Q: What does ML-r2SCAN with spin–orbit coupling give for Ba<sub>2</sub>TlSbO<sub>6</sub> in Fm-3m?
A: The k-linear conduction-band spin-splitting coefficient is 0.0000 eV Å.

Task: estimate the ML-r2SCAN with spin–orbit coupling result for Ra<sub>2</sub>CuO<sub>2</sub>Br in R-3m.
Answer: k-linear conduction-band spin-splitting coefficient 0.0000 eV Å

Task: estimate the ML-r2SCAN with spin–orbit coupling result for RaLaTlO4 in Imma.
Answer: k-linear conduction-band spin-splitting coefficient 0.0000 eV Å

Task: estimate the ML-r2SCAN with spin–orbit coupling result for Rb<sub>2</sub>Sc<sub>2</sub>(SeO<sub>3</sub>)<sub>3</sub>F<sub>2</sub> in P4/mmm.
Answer: k-linear conduction-band spin-splitting coefficient 0.0000 eV Å

Q: What does ML-r2SCAN with spin–orbit coupling give for Sr2GaNbO6 in Fm-3m?
A: The k-linear conduction-band spin-splitting coefficient is 0.0000 eV Å.

Task: estimate the ML-r2SCAN with spin–orbit coupling result for TlOBr in Pmmn.
Answer: k-linear conduction-band spin-splitting coefficient 0.0000 eV Å

Task: estimate the ML-r2SCAN with spin–orbit coupling result for B4H6N6O3 in Pm.
Answer: k-linear conduction-band spin-splitting coefficient 0.0147 eV Å

Q: What does ML-r2SCAN with spin–orbit coupling give for ZnAt<sub>2</sub> in P-3m1?
A: The k-linear conduction-band spin-splitting coefficient is 0.0000 eV Å.

Q: What does ML-r2SCAN with spin–orbit coupling give for LiAgGa<sub>2</sub>Te<sub>4</sub> in I-4?
A: The k-linear conduction-band spin-splitting coefficient is 0.1281 eV Å.

Task: estimate the ML-r2SCAN with spin–orbit coupling result for BaMnH<sub>9</sub> in P6<sub>3</sub>/mmc.
Answer: k-linear conduction-band spin-splitting coefficient 0.0000 eV Å

Q: What does ML-r2SCAN with spin–orbit coupling give for ordered Cs<sub>5</sub>GeSb<sub>1.5</sub>As<sub>1.5</sub> in P2<sub>1</sub>2<sub>1</sub>2<sub>1</sub>?
A: The k-linear conduction-band spin-splitting coefficient is 0.1090 eV Å.

Q: What does ML-r2SCAN with spin–orbit coupling give for Na4Sr8Ce2As5I13 in F-43m?
A: The k-linear conduction-band spin-splitting coefficient is 0.0778 eV Å.

Q: What does ML-r2SCAN with spin–orbit coupling give for C<sub>11</sub>H<sub>16</sub>ClFO<sub>3</sub> in P-1?
A: The k-linear conduction-band spin-splitting coefficient is 0.0000 eV Å.

Q: What does ML-r2SCAN with spin–orbit coupling give for Nd<sub>2</sub>Sm<sub>3</sub>In<sub>5</sub>S<sub>15</sub> in R3?
A: The k-linear conduction-band spin-splitting coefficient is 0.0695 eV Å.

Task: estimate the ML-r2SCAN with spin–orbit coupling result for Rb<sub>3</sub>Tl<sub>2</sub>Br<sub>9</sub> in P-3m1.
Answer: k-linear conduction-band spin-splitting coefficient 0.0000 eV Å

Q: What does ML-r2SCAN with spin–orbit coupling give for Na<sub>4</sub>CoF<sub>7</sub> in C2/m?
A: The k-linear conduction-band spin-splitting coefficient is 0.0000 eV Å.

Task: estimate the ML-r2SCAN with spin–orbit coupling result for Rb<sub>4</sub>Te<sub>4</sub>Cl<sub>5</sub>F<sub>15</sub> in P2<sub>1</sub>/c.
Answer: k-linear conduction-band spin-splitting coefficient 0.0000 eV Å

Task: estimate the ML-r2SCAN with spin–orbit coupling result for C8H15ClS4O3 in P-1.
Answer: k-linear conduction-band spin-splitting coefficient 0.0000 eV Å

Task: estimate the ML-r2SCAN with spin–orbit coupling result for Sr<sub>2</sub>UO<sub>2</sub>N<sub>2</sub> in I4/mmm.
Answer: k-linear conduction-band spin-splitting coefficient 0.0000 eV Å

Task: estimate the ML-r2SCAN with spin–orbit coupling result for ordered Cs<sub>0.125</sub>Rb<sub>0.5</sub>K<sub>0.375</sub>F in R-3m.
Answer: k-linear conduction-band spin-splitting coefficient 0.0000 eV Å

Task: estimate the ML-r2SCAN with spin–orbit coupling result for Cs2BeSiS4 in Fddd.
Answer: k-linear conduction-band spin-splitting coefficient 0.0000 eV Å

Task: estimate the ML-r2SCAN with spin–orbit coupling result for C<sub>14</sub>H<sub>34</sub>N<sub>4</sub>O<sub>4</sub> in P-1.
Answer: k-linear conduction-band spin-splitting coefficient 0.0000 eV Å

Q: What does ML-r2SCAN with spin–orbit coupling give for La<sub>2</sub>(CN<sub>2</sub>)<sub>3</sub> in R-3c?
A: The k-linear conduction-band spin-splitting coefficient is 0.0000 eV Å.